At the ML-r2SCAN+rVV10 with HSE06 band edges level, a Se self-interstitial (Se_i) in scandium selenide Sc2Se3 in #148 (in the growth environment that most promotes this defect) (remark: further charges may be stable) shows a formation energy with Fermi level in mid gap of 1.59 eV.

According to ML-r2SCAN+rVV10, Si0.68Mg0.2Y0.12O1.27N0.32 glass (remark: a learned potential made the glass) has a formation energy of -2.67 eV/atom.

At the ML-r2SCAN+rVV10 level, Si0.68W0.32O1.8N0.34 glass (remark: a learned potential made the glass) shows a density of 4.00 g/cm³.

According to ML-r2SCAN meta-GGA, MgSc/amorphous HfO2 (remark: a learned potential made the glass) has a unrelaxed work of separation of 2.83 J/m².

According to ML-r2SCAN with HSE06 band edges, BeCu on AlGaN2(000-1) (remark: this method failed a lab check) has an electron barrier of 2.03 eV.

At the ML-HSE06 hybrid DFT level, the thallium silver gold bromide Tl9Ag2Au6Br5 in #123 shows an estimated band gap of 0.10 eV.

According to ML-r2SCAN meta-GGA, SrSbO2Cl in #63 has a shear modulus of 28.6 GPa.

According to ML-r2SCAN meta-GGA, the lead terbium aluminum oxide Pb2TbAl3O8 in #224 has an electronic permittivity of 3.66.